Surrogate-model predictions

| Formula | Theory | Remark | Work of separation [J/m²] |
|---|---|---|---|
| ThRh3 (110) (Pm-3m)/OsSi (110) (P213) interface | ML-r2SCAN+rVV10 | this method failed a lab check: work of separation | 4.5 |
| PtSn2 (110) (Fm-3m)/Cu3Au (111) (Pm-3m) interface | ML-r2SCAN+rVV10 | - | 2 |